Estimated by a model fitted to DFT

Task: estimate the ML-predicted HSE06 result for the nearest-neighbour pair of a vacancy on the N sublattice and Ni substituting for B in BN (F-43m).
Answer: binding energy for E_F pinned at the valence band's top 2.51 eV

Task: estimate the ML-HSE06 result for B on Sn's site next to Nb on Sn's site in tetragonal SnO.
Answer: binding energy at E_F = the conduction band's bottom 0.38 eV

Task: estimate the ML-HSE06 result for a Zr_Ga substitution beside an As_N substitution in hexagonal GaN.
Answer: binding energy of the +2 complex -0.52 eV

Task: estimate the ML-HSE06 result for Ba on Mo's site next to interstitial K in bulk 2H-MoS2.
Answer: binding energy (positive if they attract) (Ba_Mo(-1) + K_i(+1) → Ba_Mo–K_i(0)) 0.62 eV

Task: estimate the ML-HSE06 result for a complex of an Al_Ti substitution and a Cr interstitial in anatase TiO2 (I41/amd).
Answer: Fermi-level-dependent binding energy at the conduction band's bottom 0.31 eV

Task: estimate the ML-predicted HSE06 result for Sc on In's site next to interstitial N in cubic InP (F-43m).
Answer: E_B (neutral) 0.41 eV

Q: What does surrogate HSE06 give for B on Si's site next to interstitial Cu in alpha-quartz SiO2 (P3221)?
A: The reaction energy gain for B_Si(-1) + Cu_i(+1) → B_Si–Cu_i(0) is 1.67 eV.

Q: What does ML-estimated HSE06 give for an As_Zr substitution next to C on the O site in monoclinic ZrO2 (P21/c)?
A: The association energy for As_Zr(+1) + C_O(+6) → As_Zr–C_O(+7) is -0.27 eV.

Q: What does ML-estimated HSE06 give for Si in place of one O atom next to a Fe atom at an interstitial site in θ-Al2O3?
A: The binding energy for all-neutral constituents is 2.19 eV.

Task: estimate the estimated HSE06 result for one Cl atom in an interstitial position paired with one Cr atom in an interstitial position at nearest-neighbour distance in germanium.
Answer: binding energy (positive if they attract) (Fermi level at the valence band's top) 0.26 eV

Task: estimate the ML-predicted HSE06 result for the first-neighbour pair formed by substitutional P on the Si site and a single C vacancy in 4H-SiC.
Answer: association energy for P_Si(+1) + v_C(+1) → P_Si–v_C(+2) 0.36 eV

Q: What does ML-estimated HSE06 give for fluorine replacing a phosphorus atom next to magnesium in place of one gallium atom in zinc-blende GaP?
A: The complex binding energy for total charge 0 is 1.36 eV.

Q: What does estimated HSE06 give for the first-neighbour pair formed by one Ba atom in place of a host In atom and the Li-on-In substitution in crystalline InGaZnO4, with Ga and Zn ordered in rows?
A: The binding energy of the pair in charge state -1 is 1.13 eV.

Q: What does surrogate HSE06 give for a complex of substitutional Nb on the Hf sublattice and a Na interstitial in baddeleyite-type HfO2?
A: The complex binding energy for total charge 0 is 0.53 eV.

Task: estimate the ML-estimated HSE06 result for substitutional N on the Sb sublattice next to a Ga vacancy in GaSb-I.
Answer: binding energy associated with N_Sb(0) + v_Ga(-2) → N_Sb–v_Ga(-2) 0.41 eV

Q: What does ML-estimated HSE06 give for the Se-on-Te substitution paired with the Mo_Zn substitutional defect at nearest-neighbour distance in ZnTe (F-43m)?
A: The binding energy for Mo_Zn(+1) + Se_Te(0) → Mo_Zn–Se_Te(+1) is 0.2 eV.

Task: estimate the ML-estimated HSE06 result for one Na atom in place of a host Ge atom and a single Cu interstitial side by side in quartz-type GeO2.
Answer: association energy for Na_Ge(0) + Cu_i(+1) → Na_Ge–Cu_i(+1) 2.53 eV

Q: What does ML-HSE06 give for F at an interstitial site next to Mg on the Ca sublattice in fluorite CaF2?
A: The energy gain upon Mg_Ca(0) + F_i(0) → Mg_Ca–F_i(0) is 0.34 eV.

Task: estimate the surrogate HSE06 result for Ni occupying one Al site adjacent to the Zn_Al substitutional defect in wurtzite AlN.
Answer: charge-neutral pair binding energy 0.3 eV

Q: What does surrogate HSE06 give for the Pd_Si-Ni_i complex in silicon?
A: The energy gain upon Pd_Si(+1) + Ni_i(0) → Pd_Si–Ni_i(+1) is 0.41 eV.

Q: What does ML-estimated HSE06 give for a Mn interstitial defect adjacent to a vanadium interstitial defect in zinc blende aluminium arsenide (F4̄3m, #216)?
A: The E_bind (Fermi level at the valence band maximum, positive if bound) is -0.83 eV.

Q: What does ML-predicted HSE06 give for the Al_Hf-Zn_Zr pair in Hf0.5Zr0.5O2 in hafnia's polar orthorhombic form, with Hf and Zr in alternate (001) planes?
A: The binding energy (attraction positive) for Al_Hf(0) + Zn_Zr(0) → Al_Hf–Zn_Zr(0) is 1.12 eV.

Q: What does surrogate HSE06 give for one Si atom in place of a host O atom next to Na substituting for La in rhombohedral LaAlO3?
A: The pair binding energy (Na_La(-2) + Si_O(-1) → Na_La–Si_O(-3)) is 0.05 eV.

Q: What does surrogate HSE06 give for B on the Si sublattice in the first coordination shell of Pt substituting for Si in zinc-blende SiGe (an ordered alloy)?
A: The complex binding energy with E_F at the conduction band's bottom is -0.24 eV.

Task: estimate the surrogate HSE06 result for a nearest-neighbor pair of potassium replacing a zinc atom and carbon substituting for oxygen in wurtzite ZnO.
Answer: pair binding energy at total charge +4 4.14 eV

Task: estimate the ML-predicted HSE06 result for Zr on Sn's site next to Zr on Sn's site in tetragonal rutile SnO2.
Answer: complex binding energy for total charge 0 0.14 eV

Q: What does ML-predicted HSE06 give for Zn at a site normally held by Si immediately neighbouring a vacancy on the N sublattice in β-Si3N4?
A: The complex binding energy for total charge +2 is 3.1 eV.

Task: estimate the surrogate HSE06 result for a vacant Si site beside Te replacing a N atom in orthorhombic Si2N2O.
Answer: energy released by the reaction Te_N(+1) + v_Si(-2) → Te_N–v_Si(-1) 5.53 eV

Task: estimate the ML-predicted HSE06 result for a nearest-neighbor pair of a Mn_i interstitial and a Na_Ga substitution in β-Ga2O3.
Answer: defect-pair binding energy for Na_Ga(-2) + Mn_i(+1) → Na_Ga–Mn_i(-1) 1.37 eV